- Y₂Sc₄Si₆O₂₁ (#5): ML-r2SCAN meta-GGA bulk modulus 150 GPa
- ZrTiIn₂Ag₂S₈ (#166): ML-r2SCAN meta-GGA bulk modulus 71 GPa
- KGaO(SO₄) (#15): ML-r2SCAN meta-GGA bulk modulus 60 GPa
- Ca₆Sb₃As₂B (#12): ML-r2SCAN+rVV10 bulk modulus 44 GPa
- La2IrBaP4 (Amm2): ML-r2SCAN meta-GGA bulk modulus 77 GPa
- Hf₄InAu (#123): ML-r2SCAN meta-GGA bulk modulus 121 GPa
- ordered Zr₀.₅Ti₀.₅Zn₂ (#216): ML-r2SCAN meta-GGA bulk modulus 116 GPa
- Ca4Ag5W2O9 (P4mm): ML-r2SCAN meta-GGA bulk modulus 104 GPa
- Mn₅Co₆Ga (#65): ML-r2SCAN meta-GGA bulk modulus 197 GPa
- ErCo2Si2 (I4/mmm): ML-r2SCAN meta-GGA bulk modulus 163 GPa
- BaBiCuTeSe₂ (#63): ML-r2SCAN+rVV10 bulk modulus 45 GPa
- Li2Ba3Pb5 (Im-3m): ML-r2SCAN meta-GGA bulk modulus 29 GPa
- Zn₂GeSnAs₄ (#82): ML-r2SCAN+rVV10 bulk modulus 67 GPa
- yttrium(III) fluoride (#221): ML-r2SCAN meta-GGA bulk modulus 77 GPa
- lanthanum(III) fluoride (#63): ML-r2SCAN+rVV10 bulk modulus 95 GPa
- Th₂TaVN₆ (#14): ML-r2SCAN meta-GGA bulk modulus 232 GPa